# Learned estimates of DFT results for real and hypothetical materials (not simulated directly)

Calculations on phosphorus at the tellurium position (P_Te) in ordered Mg₀.₅Zn₀.₅Te (P4̄m2, tetragonal) (under the most favorable growth conditions for the defect) with ML-r2SCAN+rVV10 with HSE06 band edges (remark: further charges may be stable) yield a formation energy with Fermi level in mid gap of 0.47 eV.
With ML-DFT-r2SCAN, we obtain for ordered Ba₁.₅Sr₀.₅Ge (Ibam, orthorhombic) a bulk modulus of 22.8 GPa.
Calculations on the Gd_Si + Si_Gd antisite pair in Rb₃GdSi₂O₇ (P6₃/mmc, hexagonal) (charge: 0) with ML-DFT-r2SCAN yield an energy to exchange two nearby atoms of 4.53 eV.
With ML-r2SCAN+rVV10, we obtain for non-crystalline Ge₂₃As₃₁Te₁₇Se₂₉ (remark: a learned potential made the glass) a density of 4.77 g/cm³.
Calculations on a-Al₂O₃ covered by crystalline Nb₃AlN₄, interfacial oxygen 4.5 nm⁻² with ML-DFT-r2SCAN (remark: a learned potential made the glass) yield a unrelaxed work of separation of 4.29 J/m².
Calculations on Y(101̄0)/1L-HfS₂ with ML-r2SCAN+rVV10 yield a unrelaxed work of separation of 2.62 J/m².
With ML-DFT-r2SCAN, we obtain for the Ag_Sb + Sb_Ag antisite pair in Ag₃SbS₄ (I4̄2m, tetragonal) (charge: 0) an energy to exchange two nearby atoms of 2.38 eV.
Calculations on non-crystalline Ge₃₇Se₅₅S₈ with an ML model of a learned potential yield a density of 4.14 g/cm³.